Estimates for ideal, clean interfaces

| formula | theory | remark | interfacial work of separation [J m⁻²] |
|---|---|---|---|
| ZnSe(100) (F-43m) with an Ag(100) (Fm-3m) overlayer | ML-predicted r²SCAN+rVV10 | this method failed a lab check: work of separation | 0.95 |
| HfRu(100) (Pm-3m) with a Gd2BiO2(001) (I4/mmm) overlayer | ML-predicted r²SCAN+rVV10 | - | 3.45 |
| PaAs(100) (Fm-3m) with an Ir3Ge7(100) (Im-3m) overlayer | ML-predicted r²SCAN+rVV10 | - | 2.13 |
| PtCoO2(0001) (R-3m) with a NbN(10-10) (P-6m2) overlayer | ML-predicted r²SCAN+rVV10 | - | 4.2 |
| Fm-3m Co2FeAl(111) on P-3m1 SrZn2P2(0001) | ML-predicted r²SCAN+rVV10 | this method failed a lab check: work of separation | 3.04 |
| CoAl(100) (Pm-3m) with an Ag(100) (Fm-3m) overlayer | ML-predicted r²SCAN+rVV10 | - | 3.73 |
| Ba3GeO(010) (Pnma) with a BaO2(001) (I4/mmm) overlayer | ML-predicted r²SCAN+rVV10 | - | 0.76 |
| P3221 CaIr2P2(10-10) on I-42d CuGaS2(101) | ML-predicted r²SCAN+rVV10 | - | 1.18 |
| Pm-3m TiRu(100) on Pm-3m SrHg(100) | ML-predicted r²SCAN+rVV10 | - | 2.34 |
| Zr3Te(101) (I-4) with a TmIn3(111) (Pm-3m) overlayer | ML-predicted r²SCAN+rVV10 | - | 2.12 |
| Al(111) (Fm-3m) with a TaNi3(001) (Pmmn) overlayer | ML-predicted r²SCAN+rVV10 | - | 4.17 |
| film of In(101) on MoO3(100) | ML-predicted r²SCAN+rVV10 | this method failed a lab check: a work of adhesion's change between two substrates | 0.78 |
| Pnma Co2Si(001) on Pnma BaCl2(100) | ML-predicted r²SCAN+rVV10 | this method failed a lab check: work of separation | 0.72 |
| InGaAs2(112) (P-4m2) [zincblende (110)] with an Ac(100) (Fm-3m) overlayer | ML-predicted r²SCAN+rVV10 | this method failed a lab check: work of separation | 1.73 |
| Ag(111) (Fm-3m) with a Ni3Sn4(100) (C2/m) overlayer | ML-predicted r²SCAN+rVV10 | - | 2.13 |
| AlInAs2(001) (P-4m2) [zincblende (100)] with a CaSe(100) (Fm-3m) overlayer | ML-predicted r²SCAN+rVV10 | - | 0.8 |
| TaIrTe4(001) (Pmn2_1) with a PtSb(10-10) (P6_3/mmc) overlayer | ML-predicted r²SCAN+rVV10 | - | 0.38 |
| I4/mmm Pt2Si(101) on Cmcm Pd3Te2(021) | ML-predicted r²SCAN+rVV10 | - | 2.3 |
| Fm-3m K2S(111) on P63/mmc SrIn2P2(0001) | ML-predicted r²SCAN+rVV10 | - | 0.53 |
| YZn(110) (Pm-3m) with a CoSi2(110) (Fm-3m) overlayer | ML-predicted r²SCAN+rVV10 | - | 3.01 |
| TaAs(001) (I4_1md) with an ErMg(100) (Pm-3m) overlayer | ML-predicted r²SCAN+rVV10 | - | 3.28 |
| Nb5Se4(110) (I4/m) with a Pd(110) (Fm-3m) overlayer | ML-predicted r²SCAN+rVV10 | - | 2.42 |
| KTaO3(110) (Pm-3m) with a Zr5Al3C(10-10) (P6_3/mcm) overlayer | ML-predicted r²SCAN+rVV10 | this method failed a lab check: work of separation | 1.79 |
| NiSi3P4(100) (I-42m) with a Ta(100) (Im-3m) overlayer | ML-predicted r²SCAN+rVV10 | this method failed a lab check: work of separation | 4.12 |